Machine-learning estimates, not calculations

| Compound | Functional | Remark | Work of separation (WoS) [J m-2] |
|---|---|---|---|
| R-3m PdCoO2 (01-12) on I-42d CuInTe2 (110) | surrogate r²SCAN+rVV10 | this method failed a lab check: work of separation | 1 |
| Cmcm CaTi2O4 (001) on P-3m1 Sc2C (0001) | surrogate r²SCAN+rVV10 | - | 2.25 |
| I-42d AgAlSe2(110) on I41/amd TaBO4(110) | surrogate r²SCAN+rVV10 | - | 0.85 |
| Pm-3m MgAu (110) on Pnnm In4Te3 (010) | surrogate r²SCAN+rVV10 | this method failed a lab check: work of separation | 0.45 |
| P4/mbm Hf3Si2 (100) on P4/mbm YB4 (001) | surrogate r²SCAN+rVV10 | - | 4.7 |
| Pm-3n V3Sb (110) on I4/mmm In (101) | surrogate r²SCAN+rVV10 | - | 3.33 |
| Pm-3m LaZn (111) on Fm-3m ZrB12 (111) | surrogate r²SCAN+rVV10 | - | 4.13 |
| Fm-3m ZrN (100) on Fm-3m AgBr (100) | surrogate r²SCAN+rVV10 | this method failed a lab check: work of separation | 1.21 |
| Fm-3m ErAs (100) on P42/mnm V8N (100) | surrogate r²SCAN+rVV10 | - | 2.95 |
| Fm-3m CaSe (100) on Amm2 BaTiO3 (100) | surrogate r²SCAN+rVV10 | - | 1.57 |
| Pm-3n W (100) on P-3m1 Cs2PtC2 (11-20) | surrogate r²SCAN+rVV10 | this method failed a lab check: work of separation | 1.74 |
| Cmce Ga (001) on Fddd TiGe2 (010) | surrogate r²SCAN+rVV10 | - | 1.52 |
| C2/m NiPS3 (001) on P3121 GeO2 (10-10) | surrogate r²SCAN+rVV10 | - | 0.32 |
| P63/mmc Os (0001) on Pm-3m Ni3Si (100) | surrogate r²SCAN+rVV10 | - | 5.78 |
| P63/mmc NiAs (10-10) on P63/mmc MoTe2 (0001) | surrogate r²SCAN+rVV10 | this method failed a lab check: work of separation | 0.38 |
| P-3m1 Co2AlSi2(01-11) on Fd-3m ScNi2(110) | surrogate r²SCAN+rVV10 | - | 3.76 |